Rough figures, taken from calculations and perturbed at random

A F_O substitution paired with Sc replacing a Hf atom in HfO2 (Pca21) was studied in approximate HSE06, where its ε(+1/0) referenced to the valence band edge equals 0.46 eV.